# Values estimated by a neural network for known or invented materials (not calculations)

Formula, Symmetry, Method, Spin polarization P of the electric current [%]
ReFe2AlC, P4/mmm, ML-r2SCAN, -10